Estimates from a network trained on simulations for real and hypothetical materials.

ML-DFT (r2SCAN) gives La2RuAs3Ca4 in P3112 an E_f of -1.04 eV/atom.

ML-DFT (r2SCAN) gives a dilute Y solute in Nb in Im-3m a heat of solution ΔH_sol from the pure element of 1.49 eV.

ML-DFT-PBEsol gives Mg4PdIn in I4/mcm a shear elastic modulus of 19.7 GPa.

ML-DFT (r2SCAN) predicts that the a-SiO2/a-HfO2 interface with Yb–Tm oxide interlayer (cation ratio 50:50, total cation dose 10.9×10¹⁴ cm⁻²) (remark: a learned potential made the glass; this method failed a lab check; the HfO2 is largely crystalline) has a gate threshold voltage shift of -0.271 V.

ML-r²SCAN+rVV10 predicts that CaY4Sb5 in Immm has a free-carrier plasma frequency of 2.64 eV.

ML-r²SCAN+rVV10 gives InZnGePOx glass (In:Zn:Ge:P = 52:37:6:5) (remark: a learned potential made the glass) a formation energy of -1.77 eV/atom.

ML-DFT (r2SCAN) predicts that crystalline MoNbN2 on amorphous Al2O3 (remark: a learned potential made the glass; this method failed a lab check) has an effective work function of the metal on the dielectric of 3.57 eV.

an ML model of the study of adsorption in HSE06 (starting from r²SCAN's structures) predicts that the (11-20) face of LuAl3GeC4 in P3m1 has a H adsorption energy (HSE06) of -1.54 eV.

ML-hybrid DFT (HSE06) gives the W_Zr defect in CaZrO3 in Pnma (remark: further charges may be stable) a (0/+) donor level above the valence band of 4.12 eV.

ML-DFT-PBEsol gives the (1 3 1) face of BaGe in Cmcm a γ_surf of 0.54 J m-2.

ML-hybrid DFT (HSE06) predicts that V2Sb3O10 in P-1 has an estimated band gap Eg of 1.38 eV.

ML-r²SCAN+rVV10 predicts that amorphous In80Hf12Al8 oxide (remark: a learned potential made the glass) has a mass density (ρ) of 7.00 g/cc.

ML-DFT (r2SCAN) predicts that CaCrC2 in Amm2 has a ρ(300 K) of 71 uOhm cm.

ML-DFT-PBEsol predicts that the (110) surface of Sr2RhPd4Sb3 in P-4m2 has a γ_surf of 0.91 J m-2.

ML-r²SCAN and r²SCAN+rVV10 gives AgScHf2S6 in P-31m a high-frequency dielectric constant of 7.81.

ML-DFT (r2SCAN) predicts that the yttrium–silver anti-site defect pair in Y2Ag7 in R-3m (charge: 0) has a swap energy ΔE_swap for two nearby atoms of 1.29 eV.